Estimated by a model fitted to DFT

1. P63/mmc Ti2GaN(0001) on Pm-3m SrTiO3(110): ML-r2SCAN+rVV10 (remark: this method failed a lab check: work of separation) work of separation 2.85 J/m²
2. hexagonal Tc(101̄1)/tetragonal ZrAl₃(101) interface: ML-r2SCAN+rVV10 work of separation 4.32 J/m²
3. monoclinic Nb₆C₅(110)/orthorhombic Co₂Si(101) interface: ML-r2SCAN+rVV10 work of separation 4.45 J/m²
4. monoclinic TaAs₂(201̄)/hexagonal PtSb(101̄0) interface: ML-r2SCAN+rVV10 work of separation 1.15 J/m²